Machine-learning estimates, not calculations

[estimated r2SCAN+rVV10] Pm-3m Ti3AlC(100) on Fd-3m Si(100) (remark: this method failed a lab check: work of separation): work of separation = 2.73 J/m²
[estimated r2SCAN+rVV10] Be(0001) [P63/mmc] on BaTiO3(110) [P4mm] (remark: this method failed a lab check: work of separation): work of separation = 1.67 J/m²
[estimated r2SCAN+rVV10] Nb2AlC(0001) [P63/mmc] on Ba3V2O8(0001) [R-3m] (remark: this method failed a lab check: work of separation): work of separation = 0.38 J/m²
[estimated r2SCAN+rVV10] SiTe2(01-11) [P-3m1] on Ag3Sn(001) [Pmmn]: work of separation = 0.72 J/m²
[estimated r2SCAN+rVV10] Pm-3m MgPd(111) on F-43m InSb(111)A (remark: this method failed a lab check: work of separation): work of separation = 1.96 J/m²
[estimated r2SCAN+rVV10] Pd4Se(110) [P-421c] on MoC(11-20) [P-6m2]: work of separation = 3.9 J/m²
[estimated r2SCAN+rVV10] PtIn2(110) [Fm-3m] on Pd(110) [Fm-3m]: work of separation = 3.15 J/m²
[estimated r2SCAN+rVV10] I4/mcm Mo5Ge3(110) on Fd-3m YNi2(110): work of separation = 3.92 J/m²
[estimated r2SCAN+rVV10] ScSe(100) [Fm-3m] on Li2Te(111) [Fm-3m] (remark: this method failed a lab check: work of separation): work of separation = 0.46 J/m²
[estimated r2SCAN+rVV10] Co(111) [Fm-3m] on ScB2(0001) [P6/mmm]: work of separation = 5.35 J/m²
[estimated r2SCAN+rVV10] P6322 Ni3N(10-11) on Pmmn Ag3Sn(021): work of separation = 2.99 J/m²
[estimated r2SCAN+rVV10] Ni2Si(001) [Pnma] on HfSe3(10-1) [P21/m] (remark: this method failed a lab check: work of separation): work of separation = 1.81 J/m²
[estimated r2SCAN+rVV10] CdSiAs2(110) [I-42d] on BeTe(110) [F-43m]: work of separation = 1.21 J/m²
[estimated r2SCAN+rVV10] Fm-3m KBr(100) on P63/mmc MoTe2(0001): work of separation = 0.23 J/m²
[estimated r2SCAN+rVV10] Mo3B2(110) [P4/mbm] on BaCeO3(001) [Pnma] (remark: this method failed a lab check: work of separation): work of separation = 2.61 J/m²
[estimated r2SCAN+rVV10] Sr2SnS4(100) [Ama2] on InNbO4(110) [P2/c]: work of separation = 0.96 J/m²